Compound & Space group & Functional & Effective mass of holes [mₑ] \\
\hline
C$_4$H$_4$CuCl$_3$O$_3$ & Pnma, orthorhombic & ML-r2SCAN+rVV10 & 7.6 \\
Cs2 K1 O24 Rb3 Re6 & Pm, monoclinic & ML-r2SCAN & 33 \\
K2 O6 Se2 Zn1 & R$\bar{3}$m, rhombohedral & ML-r2SCAN & 7.0 \\
Cs2PdBrCl3 & Amm2 & ML-r2SCAN+rVV10 & 7.8 \\
Ba1 O5 Sn4 & Immm, orthorhombic & ML-r2SCAN+rVV10 & 0.72 \\
O7 V1 Y3 & C2/m, monoclinic & ML-r2SCAN & 3.14 \\
CH2ClF & P21 & ML-r2SCAN+rVV10 & 7.1 \\
Ac1 As2 La1 O8 & I$\bar{4}$m2, tetragonal & ML-r2SCAN & 3.3 \\
K3 Np1 Se4 & P2/c, monoclinic & ML-r2SCAN+rVV10 & 6.1 \\
AcHf2PaO8 & P2/m & ML-r2SCAN+U & 1.99 \\
Nb2 O9 Pb1 Te1 & P2$_1$/c, monoclinic & ML-r2SCAN & 3.6 \\
Co3 S3 Se1 V1 & F$\bar{4}$3m, cubic & ML-r2SCAN+rVV10 & 3.6 \\
F6 Li3 U1 & Cmcm, orthorhombic & ML-r2SCAN+U & 30.1 \\
SrMnSiO5 & P-1 & ML-r2SCAN & 3.4 \\
Ag1 Li2 Sb1 & F$\bar{4}$3m, cubic & ML-r2SCAN & 0.185 \\
Bi2 F8 Mn1 Na2 & P1, triclinic & ML-r2SCAN & 13.6 \\